Predictions of a model fitted to DFT for possibly hypothetical materials.

ML-r2SCAN+rVV10 with HSE06 band edges gives CsCl-type TlCl(100) on a SiO2(001) (P41212) substrate a valence offset (film less substrate) of 3.5 eV.
ML-r2SCAN+rVV10 with HSE06 band edges predicts that I41/amd BaCu2O2(100) on F-43m BAs(100) has a valence offset (film less substrate) of -1.3 eV.
ML-r2SCAN+rVV10 with HSE06 band edges gives P-3m1 PtS2(0001) on I4/m Ga2Te5(101) a valence offset (film less substrate) of -0.3 eV.
ML-r2SCAN+rVV10 with HSE06 band edges predicts that orthorhombic InGaN2(100) [wurtzite (11-20)] on a SiO2(001) (I-42d) substrate, fit 2 has a valence offset (film less substrate) of 2.7 eV.
ML-r2SCAN+rVV10 with HSE06 band edges predicts that β-TeO3(01-12) on a cubic GaSb(110) substrate has a valence offset (film less substrate) of -3.0 eV.
ML-r2SCAN+rVV10 with HSE06 band edges gives cubic SnTe(111) on an orthorhombic K2Se3(010) substrate a valence offset (film less substrate) of 1.3 eV.
ML-r2SCAN+rVV10 with HSE06 band edges predicts that zircon-type ZrSiO4(110) on a chalcopyrite MgGeAs2(110) substrate has a valence offset (film less substrate) of -4.1 eV.
ML-r2SCAN+rVV10 with HSE06 band edges predicts that orthorhombic Pb3O4(100) on an orthorhombic MgGeN2(100) substrate has a valence offset (film less substrate) of 0.3 eV.
ML-r2SCAN+rVV10 with HSE06 band edges gives Pm-3m Mg3NF3(100) on R-3m Ca2PI(0001), fit 2 a valence offset (film less substrate) of -0.2 eV.
ML-r2SCAN+rVV10 with HSE06 band edges gives I4/mmm Ba2PbO4(001) on P4mm BaTiO3(100) a valence offset (film less substrate) of -0.3 eV.
ML-r2SCAN+rVV10 with HSE06 band edges gives β-In2S3(001) on a kesterite Cu2ZnSnS4(100) substrate a valence offset (film less substrate) of -0.7 eV.
ML-r2SCAN+rVV10 with HSE06 band edges predicts that P-3m1 Ag2BaS2(0001) on I-42d CuAlS2(101) has a valence offset (film less substrate) of 0.0 eV.